These calculated values have been blurred a little, so none is exact

1. monoclinic ZrO2, F interstitial as a nearest neighbour of the Ge-on-Zr substitution: approximate HSE06 (remark: Ge_Zr–F_i can rearrange into a lower defect) -1/-3 thermodynamic level below the CBM 1.31 eV
2. α-quartz SiO2, N on O's site: approximate HSE06 +1/0 thermodynamic level below the CBM 6.86 eV
3. fluorite CaF2, Na on Ca's site next to interstitial F: approximate HSE06 charge transition level (-1/-2) below the conduction band minimum 6.42 eV
4. wurtzite GaN (P63mc), vacancy on the N site beside As in place of one N atom: approximate HSE06 charge transition level (+3/+1) below the conduction band minimum 2.41 eV
5. monoclinic HfO2, extra, interstitial copper atom: approximate HSE06 transition level below conduction band (+3/+2) 5.68 eV
6. 4H-SiC, Mg on Si's site next to Ti on Si's site: approximate HSE06 transition level below conduction band (0/-1) 2.48 eV
7. bulk hexagonal BN, Al_B-Be_B complex: approximate HSE06 transition level below conduction band (0/-1) 4.74 eV
8. α-Al2O3 (R-3c), nearest-neighbour configuration of one Hf atom in place of a host Al atom and Ge substituting for Al: approximate HSE06 charge transition level (-1/-2) below the conduction band minimum 1.37 eV
9. orthorhombic Si2N2O, F on the O sublattice next to N substituting for O: approximate HSE06 (remark: F_O–N_O(-2) has rearranged away from the named sites) charge transition level (0/-2) below the conduction band minimum 2.07 eV
10. HfZrO4 (Pc), F_O-F_O pair, an ordered alloy: approximate HSE06 energy of the +2/-2 transition below the conduction band bottom 0.52 eV
11. B4 ZnO, complex of a single S atom replacing O and a single N atom replacing O at nearest-neighbour separation: approximate HSE06 (remark: N_O–S_O can rearrange into a lower defect) CBM-referenced depth of ε(+1/0) 1.81 eV
12. 2H-MoS2, O_S-Re_Mo complex: approximate HSE06 (remark: at or just beyond a band edge in HSE06) charge transition level (0/-1) below the conduction band minimum -0.06 eV
13. zinc-blende BAs, B vacancy and a vacancy on the As sublattice on neighbouring sites: approximate HSE06 (remark: v_As–v_B(-1) can rearrange into a lower defect; v_As–v_B(-2) can rearrange into a lower defect; v_As–v_B can rearrange into a lower defect) -1/-2 level below the conduction band minimum 0.63 eV
14. hexagonal La2O3, H_i-O_i pair: approximate HSE06 (remark: the host may rearrange around H_i–O_i(-3); H_i–O_i(-3) may not be converged) ε(-1/-3) measured down from the conduction band edge 1.75 eV
15. beta-Ga2O3 (C2/m), indium substituting for gallium next to sulfur replacing an oxygen atom: approximate HSE06 (remark: In_Ga–S_O(+4) may not be converged) E_C − ε(+4/+2) 2.82 eV